Neural-network predictions for known or invented materials (not simulated directly):

According to ML-r²SCAN, a single Fe ↔ Si site swap in Fe₃Si in Pm3̄m (charge: 0) has an energy to exchange two nearby atoms of 1.36 eV. According to ML-r²SCAN, a single Nb ↔ Ta site swap in Ta₂Nb₂C₃ in C2/m (charge: 0) has an energy to exchange two nearby atoms of 0.11 eV. According to ML-r²SCAN+rVV10, a single C ↔ S site swap in CH₇CuS₉ in C2/c (charge: 0) has an energy to exchange two nearby atoms of 1.81 eV. At the ML-r²SCAN+rVV10 level, a single S ↔ Al site swap in Al₂GeS in P4̄m2 (charge: 0) shows an energy to exchange two nearby atoms of 4.06 eV. According to ML-r²SCAN+rVV10, a single Li ↔ Pa site swap in Li₂PbPaBr₈ in P1̄ (charge: 0) has an energy to exchange two nearby atoms of 1.85 eV. At the ML-r²SCAN level, a single Ga ↔ Ge site swap in Mg₃Ga₃Ge₂SbO₁₄ in R3̄ (charge: 0) shows an energy to exchange two nearby atoms of 0.61 eV. At the ML-r²SCAN+rVV10 level, a single Bi ↔ Ca site swap in LiCaBi in F4̄3m (charge: 0) shows an energy to exchange two nearby atoms of 5.13 eV. According to ML-r²SCAN, a single Mg ↔ Ir site swap in MgIrPd₂B in P4/mmm (charge: 0) has an energy to exchange two nearby atoms of 2.67 eV. At the ML-r²SCAN level, a single Ni ↔ Pt site swap in Ni₂Pt₄Sn₂B in I4/mmm (charge: 0) shows an energy to exchange two nearby atoms of 0.10 eV. At the ML-r²SCAN level, a single N ↔ O site swap in Sn₃O₃N₂ in Cmcm (charge: 0) shows an energy to exchange two nearby atoms of 1.48 eV. According to ML-r²SCAN, a single Ge ↔ Si site swap in ordered HfGe₀.₅Si₀.₅ in P2₁/m (charge: 0) has an energy to exchange two nearby atoms of 0.11 eV. According to ML-r²SCAN, a single Ge ↔ Si site swap in Ta₃GeSi₅ in C2 (charge: 0) has an energy to exchange two nearby atoms of 0.05 eV. At the ML-r²SCAN level, a single Ca ↔ Cd site swap in CaCdAlSiAs in P3m1 (charge: 0) shows an energy to exchange two nearby atoms of 1.80 eV. According to ML-r²SCAN, a single Sc ↔ In site swap in InSc₂N₃ in Cmc2₁ (charge: 0) has an energy to exchange two nearby atoms of 0.25 eV. At the ML-r²SCAN+rVV10 level, Al and Ga on each other's sites in Ga3AlP4 in P-43m (charge: 0) shows an energy to exchange two nearby atoms of 0.00 eV. At the ML-r²SCAN level, a single Ge ↔ Sr site swap in SrGeO₂ in P1 (charge: 0) shows an energy to exchange two nearby atoms of 2.80 eV. At the ML-r²SCAN+U level, a single Ti ↔ As site swap in TiAsO₄ in C2/m (charge: 0) shows an energy to exchange two nearby atoms of 0.63 eV. According to ML-r²SCAN, a single Pb ↔ Sr site swap in SrPb₃O₄ in Pm3̄n (charge: 0) has an energy to exchange two nearby atoms of 0.98 eV. According to ML-r²SCAN, a single Ta ↔ Re site swap in TaReSi in P2/m (charge: 0) has an energy to exchange two nearby atoms of 0.62 eV. At the ML-r²SCAN level, Fe and Pt on each other's sites in Fe7Pt9 in I4/mmm (charge: 0) shows an energy to exchange two nearby atoms of 0.27 eV. At the ML-r²SCAN level, a single Rb ↔ Rh site swap in Rb₂RhF₆ in P4₂/mnm (charge: 0) shows an energy to exchange two nearby atoms of 4.34 eV. At the ML-r²SCAN level, a single Be ↔ Sc site swap in Be₃Sc₂Th₃O₁₂ in Pmc2₁ (charge: 0) shows an energy to exchange two nearby atoms of 1.72 eV. According to ML-r²SCAN, Al and Ag on each other's sites in Al3Ag in P42/n (charge: 0) has an energy to exchange two nearby atoms of 0.42 eV. According to ML-r²SCAN, a single Cu ↔ Ac site swap in Ac₂CuO₄ in Cmce (charge: 0) has an energy to exchange two nearby atoms of 3.76 eV.